ML estimates for materials that may not exist (not first-principles results)

* orthorhombic Tl₂BeF₄(001) on top of rhombohedral Bi₄Se₃(0001): ML-r²SCAN+rVV10 shortest distance across the interface 3.26 Å
* trigonal SrZn₂As₂(0001) on top of InSe(0001) [P-6m2]: ML-r²SCAN+rVV10 shortest distance across the interface 2.93 Å
* P63/mcm Ta5N6(0001) on Pnma BaBr2(100): ML-r²SCAN+rVV10 shortest distance across the interface 2.64 Å
* P63/mmc InSe(0001) on Pm-3m TlBr(110): ML-r²SCAN+rVV10 shortest distance across the interface 3.51 Å
* Fd-3m MgRh2O4(111) on Pm-3m Sc3InN(111), fit 4: ML-r²SCAN+rVV10 shortest distance across the interface 2.00 Å
* tetragonal Sr₄As₂O(001) on top of cubic C(100): ML-r²SCAN+rVV10 shortest distance across the interface 2.16 Å
* cubic RbCl(100) on top of face-centered cubic Pd(100): ML-r²SCAN+rVV10 shortest distance across the interface 2.58 Å
* 4H SiC(0001)A on top of cubic SrS(100): ML-r²SCAN+rVV10 shortest distance across the interface 2.23 Å
* Fm-3m Ca(111) on R-3m NaInSe2(10-11): ML-r²SCAN+rVV10 shortest distance across the interface 2.76 Å
* ε-Ni₃N(0001) on top of sulvanite-type Cu₃VSe₄(100): ML-r²SCAN+rVV10 shortest distance across the interface 2.30 Å
* cubic CdTe(110) on top of trigonal Nd₂O₂S(0001), lattice match 2: ML-r²SCAN+rVV10 shortest distance across the interface 2.27 Å
* cubic AgCl(100) on top of cubic BaS(100): ML-r²SCAN+rVV10 shortest distance across the interface 2.54 Å
* rhombohedral KErS₂(10-11) on top of tetragonal Rb₂HgO₂(001): ML-r²SCAN+rVV10 shortest distance across the interface 2.45 Å
* Fm-3m LiF(100) on Fm-3m SrTe(100): ML-r²SCAN+rVV10 shortest distance across the interface 2.68 Å
* Fm-3m RbBr(100) on P6/mmm CoSn(0001): ML-r²SCAN+rVV10 shortest distance across the interface 2.67 Å
* NaCl-type InTe(100) on top of B1 MgO(100): ML-r²SCAN+rVV10 shortest distance across the interface 3.19 Å
* orthorhombic SrHfO₃(010) on top of tetragonal Cu₂WS₄(001): ML-r²SCAN+rVV10 shortest distance across the interface 2.96 Å
* orthorhombic Cr₃C₂(100) on top of orthorhombic ThS₂(001): ML-r²SCAN+rVV10 shortest distance across the interface 2.23 Å
* tetragonal MoB(001) on top of cubic AlAs(100): ML-r²SCAN+rVV10 shortest distance across the interface 2.07 Å
* face-centered cubic Al(111) on top of orthorhombic TiSi(110): ML-r²SCAN+rVV10 shortest distance across the interface 2.47 Å
* B3 AlSb(110) on top of monoclinic SrAl₄O₇(100): ML-r²SCAN+rVV10 shortest distance across the interface 1.77 Å
* cubic BaZrO₃(110) on top of cubic CdTe(110): ML-r²SCAN+rVV10 shortest distance across the interface 2.21 Å
* pyrite-type PdSb₂(111) on top of orthorhombic BiTi₈O₇(010): ML-r²SCAN+rVV10 shortest distance across the interface 2.68 Å
* cubic KCl(100) on top of orthorhombic LiC(101): ML-r²SCAN+rVV10 shortest distance across the interface 2.49 Å